AlMo2Ge3 (P4mm); ML-r2SCAN; formation energy: -0.2 eV/atom
Mg2BiSb3Pd18 (R-3m); ML-r2SCAN; formation energy: -0.4 eV/atom
Zr3CoNi (P21/m); ML-r2SCAN; formation energy: -0.2 eV/atom
Y-123 (Ba2YCu3O7) (Pmmm); ML-r2SCAN; formation energy: -2.1 eV/atom